Surrogate-model predictions

Q: What does estimated r2SCAN+rVV10 give for the ThIr5(0001)/LaRu2(111) interface?
A: The work of separation is 4.6 J m⁻².

Q: What does estimated r2SCAN+rVV10 give for Fm-3m Al(100) on P-6m2 WN(10-10)?
A: The work of separation is 2.1 J m⁻².

Q: What does estimated r2SCAN+rVV10 give for the CoAl(110)/trigonal SiO2(10-11) interface (remark: this method failed a lab check: work of separation)?
A: The work of separation is 2.3 J m⁻².

Q: What does estimated r2SCAN+rVV10 give for the InI(001)/hexagonal MoTe2(0001) interface?
A: The work of separation is 0.3 J m⁻².

Task: estimate the estimated r2SCAN+rVV10 result for the Hf3Te2(001)/tetragonal MoO2(001) interface.
Answer: work of separation 0.7 J m⁻²

Q: What does estimated r2SCAN+rVV10 give for the Ti3SiC2(0001)/Nb3Ge(100) interface?
A: The work of separation is 4.8 J m⁻².

Task: estimate the estimated r2SCAN+rVV10 result for the NbAu2(11-20)/NaI(110) interface (remark: this method failed a lab check: work of separation).
Answer: work of separation 0.7 J m⁻²

Task: estimate the estimated r2SCAN+rVV10 result for the TiAl(001)/Cs2PtCl6(100) interface (remark: this method failed a lab check: work of separation).
Answer: work of separation 0.6 J m⁻²

Task: estimate the estimated r2SCAN+rVV10 result for La(111) on ZrO2-ended BaZrO3(001) (cubic perovskite structure) (remark: this method failed a lab check: a work of adhesion's change between two substrates).
Answer: work of separation 1.7 J m⁻²

Q: What does estimated r2SCAN+rVV10 give for the Cu(110)/NdGaO3(001) interface (remark: this method failed a lab check: work of separation)?
A: The work of separation is 1.4 J m⁻².

Q: What does estimated r2SCAN+rVV10 give for Cmcm Hf3AlN(001) on Cmcm V2B3(010)?
A: The work of separation is 4.7 J m⁻².

Q: What does estimated r2SCAN+rVV10 give for P4/mmm TaRu(101) on Pnnm CaCl2(100) (remark: this method failed a lab check: work of separation)?
A: The work of separation is 0.8 J m⁻².